Estimates, from a fitted model

Columns: ML-estimated elastic stiffness constant C13 [GPa]; ML-estimated shear modulus [GPa]
ZnClI | 8.4 7.5
TiB$_{1.773}$Pt$_{0.197}$ | 110 188
platinum(II) fluoride (PtF$_2$) | 94 24.1
Be2Pt3O8 | 159 87
FePrS3 | 52 35.4
RhSi$_2$ (I4/mmm) | 153 53
LiSbF4 | 17.3 14.3
Na$_{0.99}$Ba$_{0.01}$ | 6.5 2.02
LaO2Cr2C | 97 74
Sr$_2$LaPN$_4$ | 64 51
KSmAg10Bi2F20 | 44.2 12.7
KTl(TeS$_4$)$_2$ | 12.4 9.7
GaBe$_4$ | 47.7 104
Hf$_3$Si | 81 75
NdSn2Ru2 | 86 47.0
Sr$_2$Fe$_2$GeWO$_{10}$ | 73 35.2
DyNb$_2$ | 81 23.6
Ce$_{0.21}$Hf$_{0.79}$O$_2$ | 105 88
MnMoS$_3$ (R$\bar{3}$c) | 37.7 41.1
ErMn$_2$Sb$_2$ | 34.9 29.0
Ca$_{1.3}$Pr$_{0.7}$CoO$_4$ | 96 66
RbCdI$_3$ | 9.9 7.0
Mo5SnB2 | 178 121
Zn$_4$CrO$_7$ | 81 31.7